| Compound | Method | Remark | n-type Schottky barrier [eV] |
|---|---|---|---|
| RuB2/β-Ga2O3(-201) metal-semiconductor junction | ML-r2SCAN with HSE06 band edges | this method failed a lab check | -0.09 |
| PtSn on diamond(001) | ML-r2SCAN with HSE06 band edges | this method failed a lab check | 4.59 |
| MoN/Ge(110) metal-semiconductor junction | ML-r2SCAN with HSE06 band edges | this method failed a lab check | 0.58 |
| Y3Si5/SiGe(110) metal-semiconductor junction | ML-r2SCAN with HSE06 band edges | this method failed a lab check | 0.67 |
| PtTe2 on GaN(0001) | ML-r2SCAN with HSE06 band edges | this method failed a lab check | 0.31 |
| FeB4/Si(111) metal-semiconductor junction, with segregated H | ML-r2SCAN with HSE06 band edges | this method failed a lab check | 0.49 |
| Ca2N on β-Ga2O3(001) | ML-r2SCAN with HSE06 band edges | this method failed a lab check | -0.05 |
| TiAl/Si(001) metal-semiconductor junction, with segregated Mg | ML-r2SCAN with HSE06 band edges | this method failed a lab check | 0.30 |
| TiH2/GaAs(110) metal-semiconductor junction | ML-r2SCAN with HSE06 band edges | this method failed a lab check | 0.43 |
| Ag3Sn/4H-SiC(000-1) metal-semiconductor junction | ML-r2SCAN with HSE06 band edges | this method failed a lab check | 2.62 |
| Ti3SiC2 on Si(111) | ML-r2SCAN with HSE06 band edges | this method failed a lab check | 0.39 |
| GdB6/AlN(000-1) metal-semiconductor junction | ML-r2SCAN with HSE06 band edges | this method failed a lab check; 4f levels left out | 2.56 |